Machine-learning estimates, not calculations

wurtzite ZnO (P63mc), Na on Zn's site next to interstitial Cr by ML-estimated HSE06 → binding energy (positive if they attract) (Na_Zn(-1) + Cr_i(+3) → Na_Zn–Cr_i(+2)) 1.97 eV
SiC (P63mc), vacancy-mediated Cr diffusion, 4H, on C's site, paired with a vacancy of C, charge -2 by ML-estimated r2SCAN → kinetic barrier to long-range diffusion 4.02 eV